Surrogate-model predictions

Within ML-predicted r2SCAN+rVV10, a Pnnm Ti2Se(100)/P6222 niobium disilicide (10-10) stack is found to have an interfacial work of separation of 3.44 J/m2.
Fd-3m NdMg2(111) on P63/mmc Nb2GaC(0001) was studied in ML-predicted r2SCAN+rVV10, where its interfacial work of separation equals 3.05 J/m2.
Within ML-predicted r2SCAN+rVV10, ruthenium aluminide (110)/zinc fluoride (100) (remark: this method has passed no lab check, and failed one on pairs that react) is found to have an interfacial work of separation of 0.94 J/m2.
a Pnma hafnium monosilicide (210)/Cmc21 Zn2PN3(100) stack was studied in ML-predicted r2SCAN+rVV10 (remark: this method failed a lab check: work of separation), where its interfacial work of separation equals 2 J/m2.
Within ML-predicted r2SCAN+rVV10, cobalt(0001)/Ti-terminated Ti2GaC(0001) (remark: this method has passed no lab check, and failed one on pairs that react) is found to have an interfacial work of separation of 4.9 J/m2.
Within ML-predicted r2SCAN+rVV10, a Pm-3m Ti3InN(111)/R-3m MgAl2Se4(0001) stack (remark: this method failed a lab check: work of separation) is found to have an interfacial work of separation of 0.9 J/m2.
Within ML-predicted r2SCAN+rVV10, a P-31m lead metaantimonate (10-12)/R-3m calcium cyanamide (01-12) stack is found to have an interfacial work of separation of 1.05 J/m2.
Within ML-predicted r2SCAN+rVV10, an I4/mmm indium(001)/P63/mmc ZrNi3(10-11) stack is found to have an interfacial work of separation of 3.2 J/m2.